W<sub>6</sub>Pt<sub>3</sub>Be<sub>2</sub>MgO<sub>18</sub> (Cm)
functional: ML-HSE06
electronic permittivity: 6.65

CoY<sub>3</sub>S<sub>3</sub>O<sub>3</sub> (P2/c)
functional: ML-r²SCAN
electronic permittivity by r2SCAN: 7.77

In<sub>8</sub>FeMn<sub>3</sub>Cu<sub>4</sub>O<sub>20</sub> (Pmm2)
functional: ML-r²SCAN
electronic permittivity by r2SCAN: 5.38

Ti<sub>2</sub>Ag<sub>3</sub>NaSe<sub>6</sub> (P31m)
functional: ML-r²SCAN
electronic permittivity by r2SCAN: 13.0

HfAlBO<sub>5</sub> (C2/m)
functional: ML-r²SCAN
electronic permittivity by r2SCAN: 3.56

SnSe (tin selenide) (Cmcm)
functional: ML-HSE06
electronic permittivity: 20.0

monoclinic holmium oxide
functional: ML-r²SCAN
electronic permittivity: 4.11

MnCa<sub>2</sub>Te<sub>3</sub> (Cc)
functional: ML-r2SCAN+rVV10 and PBEsol+U
electronic permittivity: 5.33

ordered Mg<sub>0.2</sub>Zn<sub>0.8</sub>Al<sub>2</sub>O<sub>4</sub> (R3m)
functional: ML-HSE06
electronic permittivity: 3.05

Ti<sub>2</sub>RaO<sub>5</sub> (Pnma)
functional: ML-HSE06
electronic permittivity: 4.05

Al<sub>2</sub>MgSe<sub>2</sub>S<sub>2</sub> (Cccm)
functional: ML-r²SCAN
electronic permittivity: 4.65

Li4CoAuO5 (lithium cobalt gold oxide) (Cmcm)
functional: ML-HSE06
electronic permittivity: 4.08

InAlTe3 (Cmc21)
functional: ML-HSE06
electronic permittivity: 8.4

TiMgF<sub>5</sub> (P-6)
functional: ML-HSE06
electronic permittivity: 2.10

TlGa2N3 (thallium gallium nitride) (Cmc21)
functional: ML-r²SCAN
electronic permittivity: 7.98

IrSnGaS<sub>2</sub> (Cm)
functional: ML-HSE06
electronic permittivity: 10.7